These calculated values have been blurred a little, so none is exact.

The approximate PBE0 functional places the transition level ε(+/-) measured from the VBM for a C–Ca defect pair (C_O–Ca_Al) in alpha-Al2O3 at 4.0 eV.
If approximate HSE06 is used for an Al–N defect pair (Al_Hf–N_O) in HfZrO4 (#7, ordered alloy phase), the resulting binding energy E_b (positive = bound) for neutral pair from neutral constituents is about 1.5 eV.
Property: E_c − E_F at the interface; system: the Pt(001)/zircon-structured YPO4(100) interface; approximate r2SCAN+rVV10 with HSE06 band edges value: 4.35 eV.
For reference, the approximate PBE0 binding energy E_b (positive = bound) for Ge_Y^{+} + N_O^{2+} -> (Ge_Y–N_O)^{3+} for a Ge–N defect pair (Ge_Y–N_O) in bixbyite Y2O3 is about 1.5 eV.
For the ΔSBH for electrons of P for Ge in the film (site 6, with 7 Ti, 1 Ge and 1 Si as neighbours) at a contact of amorphous Ti0.50(Si,Ge)0.50 on Si0.5Ge0.5, sample 4, approximate HSE06 (VASP, unrelaxed) yields about 0.0 eV.
The approximate HSE06 prediction for the binding energy E_b (positive = bound) for neutral pair from neutral constituents of a F–H defect pair (F_O–H_i) in sinoite (Si2N2O) (remark: the host may rearrange around F_O–H_i(0); the host may rearrange around F_O(0)) is 4.70 eV.
Note that the approximate HSE06 impurity transfer energy from bulk GaAs to bulk In0.25Ga0.75As for the hydrogen interstitial at the interface between In0.25Ga0.75As and the GaAs(001) substrate (1.56×10¹⁴ cm⁻²) is about -0.1 eV.
